Estimates, from a fitted model

Columns: ML-estimated energy gap [electronvolts]; ML-estimated bulk modulus [gigapascals]; ML-estimated room-temperature thermal conductivity [W/(m K)]; ML-estimated shear modulus [GPa]
Mg0.2Zn0.8SiP2: 2.12 90 12.3 49.1
KVP$_2$Se$_6$: 1.23 21 1.20 9.5
TbSbPt: 0.24 110 3.00 52
In4Te4PbS3: 1.39 26 0.59 14.0
Cd0.98Al0.02O: 2.59 150 6.7 46.5
LaHf$_4$Se$_2$N$_5$: 1.81 140 4.35 85
Zn$_{0.986}$Te$_{0.755}$Sb$_{0.2486}$Bi$_{0.0104}$: 1.47 51 4.13 24.1
Ag$_{1.9475}$Cu$_{0.1025}$Co$_{0.98}$Sn$_{0.99}$Se$_4$: 1.07 47 0.69 15.0
RbScSe$_2$: 2.40 44 1.99 26.4
KBaCO$_3$F: 6.29 45 1.37 19.8
Ca$_2$CdMoS$_6$: 1.92 43 1.31 18.7
K2TaBr0.08Cl5.92: 1.46 14 0.70 6.4
Li$_3$Ga$_3$GeSe$_8$: 2.55 34 1.98 18.3
RbBe$_2$BO$_3$Cl$_2$: 7.85 36 3.11 24.2
Cs$_2$LaKCl$_6$: 6.64 16 0.72 7.9
Ba$_{0.2}$Sr$_{0.8}$N$_6$: 4.51 41 2.48 17.4